Learned estimates of DFT results:

Calculations on RbSnCl3 (P21) with ML-HSE06 yield an electronic permittivity of 3.23.